{"formula": "YCr7N8", "sg": "I4/m", "xc": "ML-r2SCAN", "cohesive energy [eV/atom]": 4.99}
{"formula": "Y2VGa6", "sg": "P-3m1", "xc": "ML-r2SCAN", "cohesive energy [eV/atom]": 3.85}